According to ML-DFT (r2SCAN), SrCuAgSn2 [I-4m2, #119] has an estimated band gap Eg of 0.00 eV.

At the ML-HSE06 on a learned potential's paths level, N migration by the vacancy mechanism in Sc3In2N5 [P31] (charge: 2, path: the easiest) shows a migration barrier Em of 1.47 eV.

According to ML-DFT (r2SCAN), Ti2Ni3 [I4/mmm, #139] has a ħω_p of 3.67 eV.

According to ML-r²SCAN+rVV10, orthorhombic Zr3AlN(001) on cubic MgO(100) (remark: this method failed a lab check) has a separation work of 0.98 J/m2.

At the ML-r²SCAN with HSE06 band edges level, HfRh on β-Ga2O3(001) (remark: this method failed a lab check) shows an electron injection barrier of -0.03 eV.

According to an ML model of a dielectric-dependent hybrid + SOC, the Na0.5K0.5TaO3/Sr0.5Ba0.5TiO3 interface, strained to LaScO3 (001) (remark: this method failed a lab check) has a ΔEc (Ba0.5Sr0.5TiO3 relative to K0.5Na0.5TaO3) of -0.23 eV.

According to ML-r²SCAN with HSE06 band edges, an Al-for-Mg substitution in Ba2MgGa2P4 [C2/m, #12] (remark: further charges may be stable) has a (0/+) CTL above the VBM of 0.89 eV.

According to ML-r²SCAN+rVV10, Sr4Se3 [R-3m] has an estimated band gap Eg of 0.00 eV.

At the ML-hybrid DFT (HSE06) level, O vacancy in In3Ga5O12 [Ia-3d] (remark: further charges may be stable) shows a (0/+) CTL above the VBM of 3.16 eV.

At the ML-hybrid DFT (HSE06) level, TaAs4O8Br [P4mm, #99] (remark: without LO-TO splitting) shows a highest Γ-point phonon frequency of 933 cm-1.

At the ML-DFT (r2SCAN) level, the (011) Sc5TiMg6 surface [C2/m, #12] shows an electron work function of 3.40 eV.

At the ML-r²SCAN+rVV10 with HSE06 band edges level, Sr(001) in contact with Al2O3(01−12) (corundum type) shows an electron injection barrier of 2.77 eV.

According to ML-hybrid DFT (HSE06), Ca2ZnZrS5 [Cmc21, #36] has an optical dielectric constant of 5.99.

At the ML-r²SCANh level, GaSi4As [P63mc, #186] shows a static dielectric constant ε0 of 11.3.

According to ML-DFT (r2SCAN), ZrTc4Ge2 [R-3m, #166] has a heat of formation of -0.25 eV per atom.

At the ML-hybrid DFT (HSE06) level, the (001) K2GeAs2 surface [Ibam, #72] (from the bulk band edges) shows an ionization energy of 3.18 eV.

According to ML-DFT (r2SCAN), a-Zr0.63Al0.37O1.631N0.123 (remark: a learned potential made the glass) has a low-frequency dielectric constant of 18.9.

According to ML-r²SCAN with HSE06 band edges, PtSn on top of GaN(10-10) (remark: this method failed a lab check) has an electron injection barrier of 1.31 eV.

At the ML-r²SCAN+rVV10 level, double-layer TaSe2Br2 (remark: this method failed a lab check) shows an interfacial work of separation of 0.231 J/m2.

At the ML-DFT-PBEsol level, the (131) YCu4Al surface [Cmmm, #65] shows an electron work function of 4.05 eV.

According to ML-DFT (r2SCAN), CrNb on amorphous Al2O3 (remark: a learned potential made the glass) has a work of adhesion Wad for rigid separation of 2.66 J/m2.

At the ML-r²SCAN+rVV10 level, CdGaAsO [P-42m, #111] shows a bulk modulus K of 84 GPa.

At the ML-HSE06 + SOC level, the ZnTe0.6875Se0.3125/InP interface, strained to InP (001) (remark: this method failed a lab check) shows a ΔEv (ZnSe0.3125Te0.6875 relative to InP) of 0.31 eV.

According to ML-DFT (r2SCAN), the (111) Ti2NiPt surface [P4/mmm, #123] has an electron work function of 4.17 eV.